Surrogate-model predictions

cubic ZrRh₃ (111) grown on hexagonal HfB₂ (0001) by estimated r2SCAN+rVV10 -> ideal work of separation (W_sep) 5.58 J/m^2